This document contains no calculations or measurements, only machine-learned estimates of what each named method would give. Some random noise has been added.

If ML-predicted HSE06 is used for an iron–phosphorus defect pair (Fe(i)–P(Ga)) in beta-gallium(III) oxide, the resulting binding energy (positive if they attract) (between neutral defects) is 0.4 eV.
For one Hf atom in an interstitial position where CaSi (CrB type) meets SiGe(001) (remark: an idealized interface), the dopant segregation energy (positive if the dopant prefers the semiconductor interior to every interface site) at the ML-predicted r2SCAN level of theory is -1.63 eV.
ML-predicted r2SCAN puts the relaxed work of separation for olivine-type BeAl2O4(100) covered first with 11.1 atoms of S per square nanometre and then with Pd(111) (remark: not checked against measurements) at about 0.7 J m⁻².
This section concerns Cr(110) in contact with rock salt-type ZrN(110) across an interface containing 7.9 B atoms per square nanometre (remark: this method has passed no lab check, and failed one on pairs that react), whose relaxed separation energy per unit area in ML-predicted r2SCAN+rVV10 is 4.3 J m⁻².
Q: What is the ML-predicted r2SCAN interface segregation energy (referenced to the dopant inside the semiconductor, negative if the best interface site attracts it) for As on a host lattice site where LaC2 meets Si(001) (remark: an idealized interface)? A: -1.6 eV.
Within ML-predicted r2SCAN, the separation energy per unit area (after relaxation, impurity kept on the side that minimizes the energy) for Ag(111)/rock salt-type VN(001) with H at a dose of 4.8e14 cm^-2 between film and substrate (remark: not checked against measurements) comes to 0.8 J m⁻².
Evaluating the relaxed work of separation (cost per unit area of detaching the film, with the impurity on the more favourable face) for the Sb(0001)/TiSi2(001) (C54 type) interface with F at a dose of 1.4e15 cm^-2 (remark: not checked against measurements) with ML-predicted r2SCAN gives 0.2 J m⁻².
Modelling a substitutional Sn atom at the junction of PtGa2 (fluorite type) and SiGe(110) (remark: an idealized interface) with ML-predicted r2SCAN, one finds that the interfacial dopant segregation energy is about -0.8 eV.
Result for S substituting for Si at the interface of Ta on Si(001) (remark: an idealized interface), ML-predicted r2SCAN level, segregation energy (best interface site versus semiconductor bulk, negative values favour pile-up): about -2.5 eV.
The ML-predicted HSE06 data give the Eb for neutral pair from neutral constituents (energy released on pairing) for a F–Fe defect pair (F_Ge–Fe_Ge) in zinc-blende SiGe (ordered alloy) as 1.54 eV.
Note on a complex of one vacancy and three Ge on adjoining lattice sites in diamond cubic Si (Fd$\bar{3}$m, No. 227) with the Ti interstitial attached: trapping energy (energy released when the neutral cluster binds one more neutral interstitial) with ML-predicted HSE06 is about 3.0 eV.
The ML-predicted r2SCAN result for the relaxed work of separation of the interface between Co(0001) and X1 oxyorthosilicate-type La2SiO5(100) containing 6.7 atoms/nm² of F (remark: not checked against measurements) is about 0.7 J m⁻².
Q: What is the ML-predicted r2SCAN bulk-to-interface transfer energy (dopant energy at the best interface site minus that in the semiconductor) for a substitutional P atom at the junction of Au2Ga and Si(001) (remark: an idealized interface)? A: -0.8 eV.
Within ML-predicted r2SCAN, the relaxed separation work (lower of the values for leaving the impurity on the film or on the substrate) for X1 oxyorthosilicate-type La2SiO5(100) coated with Sb(0001), with 6.7 F atoms per square nanometre at the boundary (remark: not checked against measurements) comes to 0.9 J m⁻².
